Estimates for ideal, clean interfaces

Q: What does ML-r²SCAN+rVV10 give for tetragonal NbGa3(112)/cubic CaF2(110) (remark: this method failed a lab check: work of separation)?
A: The work of separation is 0.66 J/m².

Task: estimate the ML-r²SCAN+rVV10 result for cubic TaN(100)/tetragonal Zr9S2(001).
Answer: work of separation 3.36 J/m²